trigonal Zn$_3$Ni$_3$Te$_4$IrSe (P3m1, no. 156) / ML-r2SCAN+rVV10 / G-modulus 30.3 GPa
K2Mg3Te4 (Pm) / ML-r2SCAN+rVV10 / K$_0$ 21.1 GPa
orthorhombic Rb$_3$Cu$_3$S$_2$Br$_3$O (Pmma, no. 51), antisite Cu on the Rb sublattice / ML-r2SCAN+rVV10 with HSE06 band edges (remark: further charges may be stable) / acceptor level (0/-) above E$_v$ 1.68 eV
tetragonal Bi$_2$O$_2$S (I4/mmm, no. 139) / ML-r2SCAN (remark: without LO-TO splitting) / highest-frequency Γ mode without LO–TO splitting 442 cm⁻¹
junction between In$_{0.5}$Ga$_{0.5}$P and In$_{0.75}$Ga$_{0.25}$As$_{0.625}$P$_{0.375}$, (001) orientation, at the in-plane lattice constant of GaAs / ML-HSE06+SOC (remark: this method failed a lab check) / barrier height for holes going from In$_{0.5}$Ga$_{0.5}$P to In$_{0.75}$Ga$_{0.25}$As$_{0.625}$P$_{0.375}$ -0.53 eV
monoclinic CoGe(001) contact on cubic La$_2$O$_3$(110) / ML-r2SCAN+rVV10 with HSE06 band edges (remark: this method failed a lab check) / n-type SBH 1.70 eV
amorphous 79.6HfO$_2$-15.7TiO$_2$-4.7Y$_2$O$_3$ (mol%) / ML-r2SCAN+rVV10 (remark: a learned potential made the glass) / ρ 8.40 g cm⁻³
nickel containing dissolved tellurium at 450 kelvin / ML-r2SCAN / free energy of solute segregation to grain boundaries -0.94 eV
orthorhombic BeCo$_4$As$_2$O$_{12}$ (Amm2, no. 38) / ML-r2SCAN+U / m$_e$* 1.77 m₀
rhombohedral BaAu$_6$Ge$_3$ (R3, no. 146) / ML-r2SCAN / heat of formation -0.23 eV per atom
K(110) on top of spinel-type ZnGa$_2$O$_4$(001) / ML-r2SCAN+rVV10 (remark: this method failed a lab check) / W$_{sep}$ 0.90 J m⁻²
amorphous SiO$_2$/HfO$_2$ with a mixed-oxide dipole layer (50% Mg, 50% Lu) / ML-r2SCAN (remark: a learned potential made the glass; this method failed a lab check; the HfO2 is largely crystalline) / threshold voltage shift -0.283 V
monolayer BiOBr on Ru(0001) / ML-r2SCAN+rVV10 with HSE06 band edges (remark: this method failed a lab check) / n-type SBH -0.49 eV
orthorhombic Bi$_2$Sc$_4$O$_9$ (Pbam, no. 55), (201)-oriented surface / ML-r2SCAN / surface energy per unit area 0.92 J m⁻²
monoclinic YAg(CO$_3$)$_2$ (C2/c, no. 15), (010)-oriented surface, from the bulk band edges / ML-r2SCAN / valence band maximum below the vacuum level 6.86 eV
cubic Cs$_6$O(AsO$_4$)Br (F$\bar{4}$3m, no. 216), neutral missing As atom, As-rich / ML-r2SCAN+rVV10 / E$_{form}$ 8.11 eV
hexagonal WC(10$\bar{1}$0)/cubic SrMg(100) interface / ML-r2SCAN+rVV10 (remark: this method failed a lab check) / W$_{sep}$ 2.68 J m⁻²
CuTe$_2$I (2L) / ML-r2SCAN+rVV10 (remark: this method failed a lab check) / work of separation W$_{sep}$ 0.301 J m⁻²
junction between In$_{0.9375}$Ga$_{0.0625}$As$_{0.5}$P$_{0.4375}$Sb$_{0.0625}$ and In$_{0.5}$Al$_{0.5}$As$_{0.5}$Sb$_{0.5}$, (001) orientation, at the in-plane lattice constant of InAs / ML-HSE06+SOC (remark: this method failed a lab check) / barrier height for holes going from In$_{0.9375}$Ga$_{0.0625}$As$_{0.5}$P$_{0.4375}$Sb$_{0.0625}$ to In$_{0.5}$Al$_{0.5}$As$_{0.5}$Sb$_{0.5}$ -0.16 eV
hexagonal Mg$_6$PtBi$_2$ (P$\bar{6}$2m, no. 189) / ML-r2SCAN / heat of formation -0.38 eV per atom
rhombohedral Sr$_{36}$Ca$_{21}$Mg$_3$Al$_5$ (R$\bar{3}$m, no. 166) / ML-r2SCAN / unscreened plasma frequency 1.32 eV
F-43m NbFeSb(110) on Im-3m W(100), fit 2 / ML-r2SCAN+rVV10 (remark: this method failed a lab check) / W$_{sep}$ 4.60 J m⁻²
orthorhombic Li$_{15}$V$_4$Zn$_2$Rh$_3$ (Pbam, no. 55), (201)-oriented surface / ML-r2SCAN / electron work function 3.02 eV
tetragonal Dy$_2$PtGa$_4$P$_2$ (I4/mmm, no. 139), (101)-oriented surface / ML-r2SCAN / surface energy per unit area 0.97 J m⁻²
orthorhombic Sn$_4$Sb$_7$AsPt$_{12}$ (Cmcm, no. 63) / ML-HSE06 / predicted bandgap 0.00 eV
monolayer MoSi2N4 on NbC(100) / ML-r2SCAN+rVV10 / unrelaxed interfacial cleavage energy 0.46 J m⁻²
Pt(001) on CoSi(001) (FeSi structure) / ML-r2SCAN+rVV10 (remark: this method failed a lab check) / W$_{sep}$ 4.44 J m⁻²
tetragonal Ag$_6$AlSb (P4/mmm, no. 123) / ML-r2SCAN / unscreened plasma frequency 6.38 eV
monoclinic Li$_2$P$_3$ (C2/m, no. 12) / ML-r2SCAN / G-modulus 24.9 GPa
amorphous Mo$_{82}$W$_{18}$ / ML-r2SCAN (remark: a learned potential made the glass) / formation energy E$_f$ 0.36 eV per atom
amorphous Al46Hf31Si23 oxide / ML-r2SCAN (remark: a learned potential made the glass) / static dielectric constant 10.0
CaSnO3/Ba0.5Pb0.5TiO3 on BaSnO3(001) / an ML model of a dielectric-dependent hybrid+SOC (remark: this method failed a lab check) / barrier height for electrons going from CaSnO$_3$ to Ba$_{0.5}$Pb$_{0.5}$TiO$_3$ -0.31 eV